Surrogate-model predictions

Formula & Method & Remark & Interface separation energy [J/m2] \\
\hline
film of SrWO$_4$ (112) on BaCl$_2$ (001) & surrogate r²SCAN+rVV10 & - & 0.76 \\
P-3m1 CaCd2As2(0001) on R-3c Ga2O3(0001) & surrogate r²SCAN+rVV10 & - & 1.05 \\
film of YSe (100) on NiS (10$\bar{1}$1) & surrogate r²SCAN+rVV10 & - & 1.97 \\
I4/mmm Y2BiO2(001) on Pm-3m LuMg(100) & surrogate r²SCAN+rVV10 & - & 3.04 \\
film of AgGaTe$_2$ (110) on KCl (110) & surrogate r²SCAN+rVV10 & - & 0.43 \\
film of CoSi (100) on SrPd$_5$ (10$\bar{1}$0) & surrogate r²SCAN+rVV10 & - & 3.53 \\
film of Sm (0001) on YB$_4$ (100) & surrogate r²SCAN+rVV10 & - & 2.81 \\
film of TmN (100) on Al$_4$CO$_4$ (010) & surrogate r²SCAN+rVV10 & - & 0.65 \\
Al(111) on a Cs2PtCl6(111) substrate & surrogate r²SCAN+rVV10 & this method failed a lab check: work of separation & 0.56 \\
film of PaAs$_2$ (001) on NbO (100) & surrogate r²SCAN+rVV10 & - & 2.33 \\
film of TmIn$_3$ (100) on LuMg (111) & surrogate r²SCAN+rVV10 & - & 2.36 \\
P63/mmc Sm(0001) on P63/mmc SrCuAs(0001) & surrogate r²SCAN+rVV10 & this method failed a lab check: work of separation & 0.98 \\
film of CaF$_2$ (110) on cubic PbTiO$_3$ (110) & surrogate r²SCAN+rVV10 & - & 1.22 \\
film of Sr$_3$GaN$_3$ (10$\bar{1}$1) on tetragonal HfO$_2$ (101) & surrogate r²SCAN+rVV10 & - & 1.1 \\
film of LaMg (100) on PrCd (110) & surrogate r²SCAN+rVV10 & - & 1.63 \\
film of Sr$_2$Nb$_5$O$_9$ (001) on LiGa (100) & surrogate r²SCAN+rVV10 & - & 1.72 \\